Compound	Space group	System	Method	Remark	Result
Hf₂TiO₃(101̄1) slab	P3̄m1	-	ML-r²SCAN	-	work function Φ 3.1 eV
CdLa₂ZnO₅(211) slab	I4/mcm	from the bulk band edges	ML-HSE	-	valence band maximum below the vacuum level 5.5 eV
Lu₄BiB₃O₁₁	Amm2	-	ML-r2SCANh	-	estimated band-gap energy 1.3 eV
K₆SrCeHf₃O₁₂	P6₃mc	-	ML-r²SCAN	-	valence-band hole effective mass 4 m₀
stack with a mixed oxide of dysprosium (50%) and vanadium (50%) between amorphous SiO₂ and amorphous HfO₂ at a coverage of 10.9×10¹⁴ cations/cm²	-	-	ML-r²SCAN	a learned potential made the glass; this method failed a lab check; the HfO2 is largely crystalline	ΔVt -0.22 V
InSb₂Se₄F	C2/m	-	ML-r2SCAN+rVV10	-	valence-band hole effective mass 0.7 m₀
Sc₂Au₄ZnAl(112̄2) slab	P3̄m1	-	ML-r²SCAN	-	E_surf 1.4 J/m2
HgBrCl	I422	point defect Vac_Hg, growth conditions giving the lowest defect formation energy	ML-r2SCAN+rVV10 with HSE06 band edges	further charges may be stable	midgap formation energy 1.7 eV
Na on top of β-Ga₂O₃(010)	-	-	ML-r²SCAN	-	specific interface energy γi -0.4 J/m2
YAg₂	Imma	-	ML-r²SCAN	-	bulk modulus K 77 GPa
AuAs₂	P2₁/c	point defect Si_As	ML-r2SCAN with HSE06 band edges	further charges may be stable	(0/−) charge transition level above the VBM 0.0 eV
Pd₂AgBi₂Sb	P6₃/mmc	point defect Vac_Ag⁰, under silver-rich conditions	ML-r2SCAN+rVV10	-	energy of formation 0.2 eV
TlGeOCl	Pna21	(110) surface	ML-r²SCAN	-	valence band maximum below the vacuum level 5.4 eV
monolayer BiOI on Sn(101)	-	-	ML-r2SCAN+rVV10	-	work per unit area to rigidly separate the interface 0.3 J/m2
P4/nmm LaCuOSe(101) on P-3m1 Ca3Sb2(0001)	-	-	ML-r2SCAN+rVV10	this method failed a lab check	separation work 1.1 J/m2
AgMgAsS3	P213	Pt on Ag's site, in the growth that favours it most	ML-r2SCAN with HSE06 band edges	further charges may be stable	midgap formation energy 1.8 eV
AlTaO₄ (aluminum tantalate)	P2/c	(111) slab	ML-r²SCAN	-	E_surf 1.3 J/m2
Bi₂(CO₃)₃ (bismuth(III) carbonate)	I2₁3	-	ML-r²SCAN	-	electron effective mass 2.0 m₀
amorphous Ge70As11Ga10Sn9 oxide	-	-	ML-r²SCAN	a learned potential made the glass	εs 7.0
glassy 37.7Ga₂O₃–46.2ZnO–16.2In₂O₃ (mol%)	-	-	ML-r2SCAN+rVV10	a learned potential made the glass	material density 5.7 g/cc
amorphous La0.9Sr0.1O1.45 on GaN	-	-	ML-r2SCAN with hybrid band edges	a learned potential made the glass; this method failed a lab check	electron injection barrier 1.6 eV
Na2HfF6	P-3m1	-	ML-r²SCAN	-	estimated band-gap energy 7.7 eV
Pr₂TeO₆	P2₁2₁2₁	point defect Al_Te	ML-HSE	further charges may be stable; 4f levels left out	(+/0) charge transition level above the VBM 1.1 eV
Cr	Im-3m	dilute Er solute	ML-r²SCAN	-	solution enthalpy referenced to the pure solute element 2.7 eV
NaBe(BF₄)F₂(111̄) slab	Pm	-	ML-r²SCAN	-	E_surf 0.3 J/m2
HfMgAs₂Se₃S₅(303̄1) slab	P6₃22	-	ML-r²SCAN	-	valence band maximum below the vacuum level 5.7 eV
Sc	P6/mmm	dilute Ag solute	ML-r²SCAN	-	solution enthalpy referenced to the pure solute element -0.2 eV
Ti2InC	R-3m	(0001) surface	ML-r²SCAN	-	E_surf 1.8 J/m2
CsRbHf6O13	Cm	-	ML-HSE	-	estimated band-gap energy 5.9 eV
Cu(111) on top of α-cristobalite-structured SiO₂(001)	-	-	ML-r2SCAN+rVV10	this method failed a lab check	ideal work of separation (W_sep) 1.6 J/m2
Ba₅Si₈O₂₁(010) slab	Cc	from the bulk band edges	ML-r²SCAN	-	valence band maximum below the vacuum level 6.0 eV
Fe(TeO₃)F(100) slab	P1̄	from the bulk band edges	ML-r²SCAN	-	valence band maximum below the vacuum level 7.3 eV